Estimates for ideal, clean interfaces

Calculations on Pa-3 RuSe2 (100) covered by I4/mcm Ta2Ni (110) with ML-predicted r²SCAN+rVV10 (remark: this method failed a lab check: work of separation) yield a work of separation of 3.45 J m⁻².

With ML-predicted r²SCAN+rVV10, we obtain for P-3m1 SrMg2As2 (10-11) covered by R-3c GaF3 (11-20) a work of separation of 0.96 J m⁻².

With ML-predicted r²SCAN+rVV10, we obtain for Pm-3m Ni3Si(100) on P-3m1 La2O2S(0001) (remark: this method failed a lab check: work of separation) a work of separation of 1.64 J m⁻².

Calculations on P63/mmc WS2 (0001) covered by P63/mmc Os (10-11) with ML-predicted r²SCAN+rVV10 (remark: this method failed a lab check: work of separation) yield a work of separation of 1.17 J m⁻².

With ML-predicted r²SCAN+rVV10, we obtain for I4/mmm Dy2O2Te (102) covered by Fm-3m Pb (100) (remark: this method failed a lab check: work of separation) a work of separation of 0.57 J m⁻².

With ML-predicted r²SCAN+rVV10, we obtain for P21/m TiS3 (001) covered by Fd-3m ScNi2 (100) (remark: this method failed a lab check: work of separation) a work of separation of 3.7 J m⁻².

With ML-predicted r²SCAN+rVV10, we obtain for Cmcm Pd3Te2 (110) covered by I4/mmm In (110) a work of separation of 1.81 J m⁻².

With ML-predicted r²SCAN+rVV10, we obtain for F-43m BAs (100) covered by P4/mmm BaNb7O9 (001) (remark: this method failed a lab check: work of separation) a work of separation of 1.35 J m⁻².

With ML-predicted r²SCAN+rVV10, we obtain for F-43m YPtSb (100) covered by Cmcm TaB (010) (remark: this method failed a lab check: work of separation) a work of separation of 3.16 J m⁻².

With ML-predicted r²SCAN+rVV10, we obtain for P4/mmm MnPt (110) covered by Pm-3m NdCd (110) a work of separation of 2.88 J m⁻².

With ML-predicted r²SCAN+rVV10, we obtain for Pnma PbCl2(001) on Fm-3m MgS(100) a work of separation of 0.38 J m⁻².

With ML-predicted r²SCAN+rVV10, we obtain for P4/nmm BaHfN2 (001) covered by Fd-3m Ge (100) a work of separation of 2.08 J m⁻².